Estimates, from a fitted model

For each compound: ML-estimated highest phonon frequency [cm-1]; ML-estimated volume modulus [GPa]; ML-estimated thermal conductivity κ [W/(cm K)]; ML-estimated Debye θ [kelvins]; ML-estimated Young modulus [gigapascals]
Pnna GeMoO4: 833 219 0.073 617 272
Ba$_{2}$MoO$_{6}$Sr: 798 106 0.0155 323 107
Hf0.98Zr0.02S2: 333 38.1 0.069 231 66
Sr$_{3}$Si$_{13}$Rh$_{4}$: 427 113 0.109 414 148
KAg(CO)2: 1778 29.6 0.0153 242 32.7
intermetallic Ta$_{2}$GaAu: 215 194 0.194 257 190
zinc cadmium oxide (ZnCd$_{5}$O$_{8}$): 612 133 0.0340 318 104
CoPO: 628 189 0.155 638 304
zirconium tin sulfide (ZrSnS$_{4}$): 352 34.6 0.0324 249 55
iron iridium fluoride (Fe$_{3}$Ir$_{2}$F$_{17}$): 662 19.9 0.0276 250 42.9
Sr$_{2}$Ni$_{0.5}$Bi$_{0.47}$Os$_{0.94}$Se$_{0.3}$O$_{5.7}$: 785 130 0.0141 333 116
Hf$_{2}$BrN$_{2}$F$_{5}$: 1232 36.0 0.0191 214 48.2
HfMgSO$_{6}$: 1165 105 0.0401 464 138
Ca$_{9}$ScAgP$_{6}$O$_{26}$: 1133 99 0.0197 530 113
barium strontium palladium oxide (Ba$_{0.39}$Sr$_{0.61}$PdO$_{3}$): 613 114 0.0278 365 135
Sb$_{3}$Sn$_{7}$Ru$_{4}$: 239 113 0.100 276 147
nickel cobalt arsenide (Ni$_{0.9}$Co$_{0.1}$As$_{2}$): 310 131 0.228 362 162
sodium platinum palladium carbide (Na$_{2}$Pt$_{0.9}$Pd$_{0.1}$C$_{2}$) (P$\bar{3}$m1, no. 164): 1849 46.2 0.0372 270 57
YbSiSe$_{3}$: 460 42.2 0.0129 209 55
La$_{2}$S$_{2}$O$_{9}$: 1197 84 0.0337 406 94
Cd$_{6}$BAs$_{6}$H$_{3}$O$_{24}$: 1617 77 0.0197 343 78
hafnium sulfide (Hf$_{13}$S$_{24}$): 330 38.5 0.078 231 67
Nb4O8Sr: 752 168 0.0246 507 225
Ge$_{0.9}$Si$_{0.1}$O$_{2}$: 1023 63 0.080 415 90
H6Mg2Sr: 1477 44.5 0.0411 516 77
Ti0.92Zn0.08F4: 755 25.1 0.0235 361 55
VPPt: 442 206 0.051 345 221
nickel rhodium oxide (NiRh$_{2}$O$_{4}$): 631 190 0.075 367 129
rubidium tantalum sulfide (Rb$_{3}$TaS$_{8}$): 488 19.3 0.0085 177 23.5
SnNCl (R$\bar{3}$m, no. 166): 645 40.3 0.086 263 71
Nb$_{7}$B$_{6}$Si$_{3}$: 690 242 0.408 680 431
Fd-3m C(CoO2)2: 1450 130 0.0351 499 129